According to ML-r2SCAN, La$_{2}$Se$_{2}$O$_{7}$ in P$\bar{6}$ (T = 300 K) has a lattice thermal conductivity without isotope scattering of 1.44 W m-1 K-1.